Estimates, from a fitted model

For each compound: ML-estimated thermal conductivity [W m⁻¹ K⁻¹]; ML-estimated T_m [K]; ML-estimated volume per atom [Å³]
Li3Er2SiBr3O14 1.2 977 13.11
Cd0.29Mn0.71Te 1.9 1272 31.1
Cu3NbO3.64Se0.36 1.2 1344 13.21
CsCo2Cl5 1.0 780 25.8
BaH4SO6 1.1 714 11.44
InNiBi 27 890 21.1
HgC3.66Ag0.34F6 1.1 411 14.35
CrSiS3 2.8 1261 19.18